Formula  Functional  Unrelaxed interfacial cleavage energy [J/m²]
Zr(0001) contact to 1L-MoS$_{2}$  ML-r2SCAN+rVV10  3.04
ZrSiS contact to 1L-Bi$_{2}$Te$_{3}$  ML-r2SCAN+rVV10  0.31
PtTe contact to 1L-ZrSe$_{2}$  ML-r2SCAN+rVV10  0.30
TiSe$_{2}$ contact to 1L-BiOCl  ML-r2SCAN+rVV10  0.22
monolayer PtS2 on CuZn(110)  ML-r2SCAN+rVV10  0.99
monolayer ZrSe2 on TaSe2  ML-r2SCAN+rVV10  0.26
Zn(0001) contact to 1L-MoSi$_{2}$N$_{4}$  ML-r2SCAN+rVV10  0.37
Os(10$\bar{1}$0) contact to 1L-Bi$_{2}$Se$_{3}$  ML-r2SCAN+rVV10  4.18
monolayer MoTe2 on Ti3C2Cl2  ML-r2SCAN+rVV10  0.26
monolayer MoS2 on NbS2  ML-r2SCAN+rVV10  0.32
monolayer HfSe2 on TiSe2  ML-r2SCAN+rVV10  0.25
ZrC(100) contact to 1L-BiOI  ML-r2SCAN+rVV10  0.38
monolayer WSSe (S side down) on ZrSiTe  ML-r2SCAN+rVV10  0.28
Cu(110) contact to 1L-MoS$_{2}$  ML-r2SCAN+rVV10  1.13
ZrN(100) contact to 1L-arsenene  ML-r2SCAN+rVV10  1.34
Ag(100) contact to 1L-GaS  ML-r2SCAN+rVV10  0.47
Sn(101) contact to 1L-arsenene  ML-r2SCAN+rVV10  0.39
monolayer SnO on PdBi2  ML-r2SCAN+rVV10  0.25
Nb(110) contact to 1L-Bi$_{2}$Se$_{3}$  ML-r2SCAN+rVV10  5.31
NbS$_{2}$ contact to 1L-PbI$_{2}$  ML-r2SCAN+rVV10  0.20
VSe$_{2}$ contact to 1L-PtTe$_{2}$  ML-r2SCAN+rVV10  0.32
monolayer Sb2Te3 on As(0001)  ML-r2SCAN+rVV10  0.29
monolayer BiOBr on Cr(110)  ML-r2SCAN+rVV10  0.90
Pd(100) contact to 1L-MoS$_{2}$  ML-r2SCAN+rVV10  1.66